Crystal  Symmetry  System  Functional  Remark  Result
wurtzite-structured BeO(11−20)–V(110) interface  -  -  ML-r²SCAN+rVV10  this method failed a lab check  separation work 1.3 J m-2
Ca$_{2}$ZnPN  P2$_{1}$/m  -  ML-r²SCAN+rVV10  -  electron effective mass 1.0 m_e
Sr$_{3}$Al/amorphous Al$_{2}$O$_{3}$ interface, with 7 O/nm² at the interface  -  -  ML-DFT (r2SCAN)  a learned potential made the glass; this method failed a lab check  eWF 3.2 eV
Cu$_{6}$ZrWS$_{8}$  F-43m  -  ML-DFT (r2SCAN)  -  G 24 GPa
Sr$_{2}$TiIrO$_{6}$  P2$_{1}$/c  -  ML-hybrid DFT (HSE06)  -  estimated band gap 0.4 eV
Rb$_{2}$KIrH$_{6}$  Fm-3m  substitutional Ba impurity at the Rb site  ML-hybrid DFT (HSE06)  further charges may be stable  (+1/0) CTL above the VBM 4.2 eV
TiS$_{2}$/monolayer ZrS$_{3}$ junction  -  -  ML-r²SCAN+rVV10  -  energy per unit area to separate the interface into unrelaxed slabs 0.3 J m-2
InCo$_{2}$Sn$_{3}$Pd$_{6}$  C2/m  -  ML-DFT (r2SCAN)  -  estimated band gap 0.0 eV
film of MgB$_{9}$N(0001) (R-3m) on SrS(100) (Fm-3m)  -  -  ML-r²SCAN+rVV10 with HSE06 band edges  -  hole barrier from the film into the substrate 1.5 eV
Mg(0001) on KCl(001) (rock salt structure)  -  -  ML-r²SCAN+rVV10 with HSE06 band edges  -  E$_{c}$ − E$_{F}$ at the interface 2.5 eV
B3AsRu8S3O9  C2/m  -  ML-hybrid DFT (HSE06)  -  estimated band gap 0.7 eV
AlGaTeSe$_{2}$  Pc  -  ML-r²SCAN+rVV10  -  α$_{V}$/3 at 300 K 9 10⁻⁶/K